README: all listed values are machine-learned estimates of what the stated method would give and should not be cited as calculations or measurements. Some random noise has been added.

ML-estimated hybrid DFT (HSE06) | the complex formed by a tungsten interstitial and a molybdenum interstitial (W_i–Mo_i) in diamond cubic Si (Fd-3m, no. 227) | E_b (positive if bound) for neutral pair from neutral constituents | about 1.1 eV
With exchange and correlation described by ML-estimated r2SCAN+rVV10, the work of adhesion (energy per area to part the interface into relaxed surfaces, leaving the impurity where the energy is lower) for the interface between Rh(001) and fluorite-structured ThO2(111) containing C at a coverage of 1/2 ML (remark: this method failed a lab check: a work of adhesion's change between two substrates) is 0.79 J m-2.
Density functional theory with ML-estimated r2SCAN+rVV10 puts the film-substrate work of separation (including relaxation, with the impurity remaining on the surface where it is more stable) for the TiAl(101)/ZrO2(210) (polar orthorhombic hafnia type) interface after the addition of Mn impurities at 7.8e14 cm⁻² (remark: this method failed a lab check: a work of adhesion's change between two substrates) at 1.7 J m-2.
When an extra Cl atom between lattice sites attached to the SeV cluster in diamond-cubic Ge (Fd-3m) (remark: all defects neutral) is treated with ML-estimated hybrid DFT (HSE06), the stepwise interstitial binding energy is about 2.61 eV.
With the ML-estimated DFT (r2SCAN) functional, the work of separation after relaxation for the Mo(110)/rhombohedral perovskite-structured LaAlO3(10-14) stack with 3/4 ML of S between the layers (remark: not checked against measurements) works out to 0.01 J m-2.
What does ML-estimated DFT (r2SCAN) give for the solute segregation energy (energy with the dopant at its preferred interface site less that with it in the semiconductor) of LaC2 on Si(100) with an interstitial Al atom at the interface (remark: an idealized interface)? about -1.50 eV.
With ML-estimated hybrid DFT (HSE06), the association energy (neutral defects, energy released on pairing) for the Zr-As pair (Zr_Si–As_Si) in diamond cubic Si is 1.2 eV.
The ML-estimated DFT (r2SCAN) value of the segregation energy (minimum dopant energy over interface sites minus its energy within the semiconductor) for Nb5Si3 on SiGe(100) with a single W interstitial at the interface (remark: an idealized interface) is -3.0 eV.
